According to ML-r²SCAN+U, a neutral O vacancy in Co4Ta2O9 in P-3c1 (O-rich) has a formation energy of 5.51 eV.

According to ML-DFT (r2SCAN), AgZnInTe3 in Cm has an electronic permittivity of 9.2.

According to ML-r²SCAN+rVV10, amorphous Ta49Ca26Ti15Zr10 oxide (remark: a learned potential made the glass) has a formation energy of -3.25 eV/atom.

At the ML-DFT (r2SCAN) level, CrPt3 on Cd2SeTe(001) shows an interface energy of 0.90 J/m².

At the ML-r²SCANh level, tetragonal RaAu2O4 in I41/a, no. 88 shows a static dielectric constant of 9.4.

At the ML-r²SCAN and r²SCAN+rVV10 level, KGeAs4S17 in P1 shows a static dielectric constant of 7.8.

At the ML-r²SCAN+rVV10 level, monoclinic BiIn2AlS6(10-1) in P21/m, no. 11 (from the bulk band edges) shows an ionization potential of 6.46 eV.

At the ML-r²SCAN+rVV10 level, the (0001) surface of TlBi2O6 in P-31m shows a surface energy of 0.47 J/m².

According to ML-r²SCAN+rVV10, monoclinic Ba2Sn3O8(111) in C2/m, no. 12 has a surface energy of 0.87 J/m².

According to ML-r²SCAN with HSE06's shift, amorphous Si50Al27Zr13Ti10 oxynitride with 24% N (remark: a learned potential made the glass; this method failed a lab check) has a predicted Tauc gap of 3.84 eV.

According to ML-r²SCAN+rVV10, orthorhombic Al2OSe2 in Pnma, no. 62 has a predicted band gap of 3.08 eV.

At the ML-r²SCAN+rVV10 level, amorphous gallium germanium oxide (Ge/(Ga+Ge) = 0.38) (remark: a learned potential made the glass) shows a formation energy of -1.87 eV/atom.